# Learned estimates of DFT results for known or invented materials (not first-principles results)

Ag₂Se₃ (space group P2/m) by ML-r²SCAN+rVV10 => spectral reflectance R(λ) at 450 nm 33.1 %
Pd4Ni3Al2 (space group P-3m1) by ML-DFT-r2SCAN => spectral reflectance R(λ) at 450 nm 55.5 %
CeCoB4 (space group Pbam) by ML-DFT-r2SCAN => spectral reflectance R(λ) at 450 nm 45.7 %
PrPd2Ga2 (space group P4/nmm) by ML-DFT-r2SCAN => spectral reflectance R(λ) at 450 nm 43.9 %
Y₃SbP₂ (space group P3̄m1) by ML-DFT-r2SCAN => spectral reflectance R(λ) at 450 nm 34.9 %
ScRhPdFe (space group P2/c) by ML-DFT-r2SCAN => spectral reflectance R(λ) at 450 nm 51.6 %
Y2Al4AsN3 (space group P4/mbm) by ML-DFT-r2SCAN => spectral reflectance R(λ) at 450 nm 36.6 %
Y₂Zr₁₀Ti₃Al₃Zn₂ (space group R3) by ML-DFT-r2SCAN => spectral reflectance R(λ) at 450 nm 54.5 %
Hf2Ni2Au (space group P4/mbm) by ML-DFT-r2SCAN => spectral reflectance R(λ) at 450 nm 47.4 %
Y6PtIn5 (space group Cmmm) by ML-DFT-r2SCAN => spectral reflectance R(λ) at 450 nm 53.2 %
Sc₂Hf₂In (space group Immm) by ML-DFT-r2SCAN => spectral reflectance R(λ) at 450 nm 49.1 %
Dy₂ZrAl₆PdPt₂ (space group P4̄m2) by ML-DFT-r2SCAN => spectral reflectance R(λ) at 450 nm 48.0 %
Ca5Ga4 (space group C2/m) by ML-DFT-r2SCAN => spectral reflectance R(λ) at 450 nm 49.1 %
NiPtPdAl (space group F4̄3m) by ML-DFT-r2SCAN => spectral reflectance R(λ) at 450 nm 54.0 %
Y2BiSe (space group Pa-3) by ML-r²SCAN+rVV10 => spectral reflectance R(λ) at 450 nm 35.6 %
Y₆HfZrGeAu₂ (space group R3̄m) by ML-DFT-r2SCAN => spectral reflectance R(λ) at 450 nm 47.6 %
Pd₄Ga₅ (space group I4/mmm) by ML-DFT-r2SCAN => spectral reflectance R(λ) at 450 nm 54.8 %
Ni₃Sb₂Se (space group P6₃/mmc) by ML-r²SCAN+rVV10 => spectral reflectance R(λ) at 450 nm 49.9 %
CaScTiPt₂ (space group I4̄m2) by ML-DFT-r2SCAN => spectral reflectance R(λ) at 450 nm 36.5 %
Sc6S5 (space group C2/m) by ML-DFT-r2SCAN => spectral reflectance R(λ) at 450 nm 49.1 %
CaSrPt2Sn4 (space group P-1) by ML-DFT-r2SCAN => spectral reflectance R(λ) at 450 nm 49.4 %
Sc₂MnCuSb₂Ru₂ (space group P4/mmm) by ML-DFT-r2SCAN => spectral reflectance R(λ) at 450 nm 48.0 %
CuTe (space group P6₃/mmc) by ML-DFT-r2SCAN => spectral reflectance R(λ) at 450 nm 29.0 %
CaZn₂GaSi (space group Imm2) by ML-DFT-r2SCAN => spectral reflectance R(λ) at 450 nm 56.2 %
HfTa5Mo4 (space group P4/mmm) by ML-DFT-r2SCAN => spectral reflectance R(λ) at 450 nm 50.4 %
Co₃CuC (space group Pm3̄m) by ML-DFT-r2SCAN => spectral reflectance R(λ) at 450 nm 45.5 %
NiAg6Zn (space group P4/mmm) by ML-DFT-r2SCAN => spectral reflectance R(λ) at 450 nm 66.8 %
LuFeCo₄ (space group F4̄3m) by ML-DFT-r2SCAN => spectral reflectance R(λ) at 450 nm 56.9 %
Ni2ZnSn8 (space group P4/mmm) by ML-DFT-r2SCAN => spectral reflectance R(λ) at 450 nm 72.1 %
Ni₃Ag (space group Pm3̄m) by ML-DFT-r2SCAN => spectral reflectance R(λ) at 450 nm 59.7 %
MoGaZr4 (space group P6322) by ML-DFT-r2SCAN => spectral reflectance R(λ) at 450 nm 55.0 %
ordered ZrNiAs₁.₅P₀.₅Pd (space group Pmmm) by ML-DFT-r2SCAN => spectral reflectance R(λ) at 450 nm 48.6 %